A fitted model's guesses for possibly hypothetical materials (not calculations):

formula & method & unrelaxed work of separation [J/m²] \\
\hline
monolayer BiOI on CuZn(110) & ML-r2SCAN+rVV10 & 0.34 \\
monolayer phosphorene on Os(10-10) & ML-r2SCAN+rVV10 & 5.03 \\
monolayer PtSe2 on IrTe2 & ML-r2SCAN+rVV10 & 0.38 \\
Pb(111)/MoSSe monolayer (Se side down) contact & ML-r2SCAN+rVV10 & 0.42 \\
monolayer HfSe2 on NbN(100) & ML-r2SCAN+rVV10 & 1.27 \\
Ca2N/WSe2 monolayer contact & ML-r2SCAN+rVV10 & 1.44 \\
TaSe2/WSi2N4 monolayer contact & ML-r2SCAN+rVV10 & 0.31 \\
HfTe2/SnO monolayer contact & ML-r2SCAN+rVV10 & 0.20 \\